Surrogate-model predictions

With ML-HSE06, we obtain for selenium at an oxygen site next to interstitial iron in monoclinic HfO2 [P21/c] (remark: shallow levels aren't counted) a charge transition level (-1/-2) below the conduction band minimum of 0.35 eV.